Estimated by a model fitted to DFT

When the PdTe (0001)/Bi₂Te₂S (0001) interface is calculated with ML-estimated r2SCAN+rVV10 (remark: this method failed a lab check: work of separation), the work of separation is 0.8 J/m².
When the Ti₈C₅ (011̄5)/Nb₂B₃ (010) interface is calculated with ML-estimated r2SCAN+rVV10, the work of separation is 4.4 J/m².